At the ML-r2SCAN level, the neutral point defect Va_Ga in Ce2Ga2PtAu [Pnma] (Ga-rich chemical potentials) shows a defect formation energy of 1.78 eV.

At the ML-r2SCAN+rVV10 level, the neutral point defect Va_Al in Al3SbTe3 [P2_13] (Al-rich chemical potentials) shows a defect formation energy of 2.25 eV.

At the ML-r2SCAN level, the neutral point defect Va_In in Hf5In [P4/mmm] (In-rich chemical potentials) shows a defect formation energy of 2.56 eV.

At the ML-r2SCAN level, the neutral point defect Va_O in PbCd2HfO6 [R3] (O-rich chemical potentials) shows a defect formation energy of 2.29 eV.